Estimates from a network trained on simulations for known or invented materials.

| Crystal | Symmetry | System | Functional | Remark | Result |
|---|---|---|---|---|---|
| junction between AlP₀.₈₁₂₅As₀.₁₈₇₅ and Ga₀.₉₃₇₅Al₀.₀₆₂₅Sb on InAs₀.₈₁₂₅Sb₀.₁₈₇₅(001) | - | - | ML-HSE06 + spin-orbit coupling | this method failed a lab check | electron barrier from the first layer into the second 0.52 eV |
| orthorhombic Mg₃HgO₄ | Cmmm | Br_O | ML-r2SCAN with HSE06 band edges | further charges may be stable | transition level above valence band (+1/0) 2.20 eV |
| Mg2CdZn2Te5 | I-4m2 | Li on Cd's site | ML-HSE06 | further charges may be stable | transition level above valence band (0/-1) 0.15 eV |
| trigonal Te(10-10)/rhombohedral GeSe(11-20) interface, coincidence cell 2 | - | - | ML-r2SCAN+rVV10 | this method failed a lab check | work of separation 0.35 J/m² |
| cubic Hf₃ZrN | Pm-3m | - | ML-r2SCAN, quasi-harmonic to first order | - | mean linear thermal expansion at 300 K by r2SCAN 6.2 10⁻⁶/K |
| CsNa2CeCu2Cl11 | Cm | - | ML-HSE06 | - | estimated band gap 2.50 eV |
| triclinic CdAl₂SeS₃ | P1 | - | ML-r2SCAN | - | shear modulus 22.2 GPa |
| tetragonal BaTe₃O₈ | P4₂/m | - | ML-r2SCAN | - | electronic permittivity by r2SCAN 4.64 |
| trigonal HfAu₆In | P3m1 | - | ML-r2SCAN | - | shear modulus 26.1 GPa |
| BaAu3Cu3 | Pmmn | (011) surface | ML-r2SCAN | - | adsorption energy of C by r2SCAN 3.78 eV |
| tetragonal Rb₂HgO₂(001)/monoclinic As₂S₃(010) interface, coincidence cell 2 | - | - | ML-r2SCAN+rVV10 | this method failed a lab check | work of separation 0.21 J/m² |
| orthorhombic Sc₂HfNi₃ | Cmmm | - | ML-r2SCAN | - | estimated band gap 0.00 eV |
| triclinic CuGe₆Bi₂Sb₂Se₈ | P1 | - | ML-r2SCAN | without LO-TO splitting | top optical phonon 241 cm-1 |
| (001) orthorhombic ScV₅Co₃ surface | Imma | - | ML-r2SCAN | - | work function 3.58 eV |
| (100) tetragonal TiMo₂K₂ surface | P4/mbm | - | ML-r2SCAN | - | work function 2.25 eV |
| (010) monoclinic Rb₃Sr₆Ho₃Ag₂Cl₂₆ surface | P2₁/c | from the bulk band edges | ML-HSE06 | 4f levels left out | ionization energy 7.19 eV |
| trigonal CaMg₂(VO₄)₂ | P-3 | - | ML-r2SCAN | - | electronic permittivity by r2SCAN 3.07 |
| cubic Co₃Al₇ | Im-3m | - | ML-r2SCAN | - | estimated band gap 0.00 eV |
| H dissolved in Cu at 500 K | - | - | ML-r2SCAN | - | free energy of segregation to grain boundaries -0.22 eV |
| Sb dissolved in Ru at 700 K | - | - | ML-r2SCAN | - | free energy of segregation to grain boundaries -0.77 eV |
| Mo5N4 | I4/m | (001) surface | an ML model of the study of adsorption in HSE06 (starting from r2SCAN's structures) | - | adsorption energy of COOH by HSE06 -1.40 eV |
| Ge2SbTe4 | C2/m | (001) surface | ML-r2SCAN | - | adsorption energy of NH3 by r2SCAN -0.52 eV |
| rhombohedral Li₂Hf(BO₃)₂ | R-3 | - | ML-r2SCAN | - | mean electron mass 1.86 m_e |
| (100) orthorhombic calcium digermanide surface | Pnma | from the bulk band edges | ML-r2SCAN | - | ionization energy 3.39 eV |